To the reader: each result here is what a machine-learned model estimates the named functional would give, not a calculation or measurement. Some random noise has been added.

Within the ML-HSE06 approximation, the incremental interstitial binding energy for Pd at an interstitial site bound to a monovacancy with one Be substituted in its first shell in germanium (remark: all defects neutral) takes the value 2.93 eV.
ML-r2SCAN predicts the work of separation (relaxed, with the impurity staying on whichever surface gives the lower energy) for the Ag(111)-on-TiSi2(001) (C49 structure) interface carrying 5.6 atoms/nm² of Cl (remark: not checked against measurements) to be about 0.1 J/m2.
The predicted relaxed adhesion energy (work per area to split the interface, minimized over which surface keeps the impurity) for the In(101)/fluorite-type BaF2(111) junction incorporating O at a coverage of 1.14 ML (remark: this method failed a lab check: a work of adhesion's change between two substrates), using ML-r2SCAN+rVV10, is 0.8 J/m2.
Note on ZnTe with a single N atom replacing Te sitting right next to a single Br atom replacing Te: pair binding energy (neutral charge states, negative if unbound) with ML-HSE06 is 1.9 eV.
With the ML-r2SCAN functional, the work of separation (relaxed, with the impurity staying on whichever surface gives the lower energy) for an overlayer of Ta(110) on rhombohedral trifluoride-type AlF3(10-10) with 1.2e15 B atoms per square centimetre at the buried interface (remark: not checked against measurements) works out to about 0.7 J/m2.
Using ML-HSE06, we find that the defect-defect binding energy for fluorite CeO2 with the N-on-O substitution sitting right next to Ag substituting for Ce (remark: all defects neutral) is 0.2 eV.
The binding energy (energy released when two neutral defects form a neutral pair) obtained with ML-HSE06 for a complex of Zn at a site normally held by Ti and the vanadium-on-Ti substitution at nearest-neighbour separation in TiO2 (I41/amd) is about 3.4 eV.
Based on ML-r2SCAN, the interface segregation energy (lowest-energy interface site minus semiconductor bulk site) for one Cl atom in an interstitial position sitting between the Er3Si5 (AlB2 type with ordered vacancies) film and the Ge(110) surface (remark: an idealized interface) is estimated at -4.7 eV.
